Using NdCsF$_{4}$? Its ML-estimated enthalpy of formation is -3.92 eV/at..
Using Zr$_{6}$RuCa$_{3}$Na? Its ML-estimated bulk modulus is 53 gigapascals.
Using Al$_{4}$Fe$_{3}$LaO$_{12}$? Its ML-estimated coefficient of thermal conductivity is 16 W m⁻¹ K⁻¹.
Using AuNd₃O₆? Its ML-estimated volume per atom is 14.79 Å³.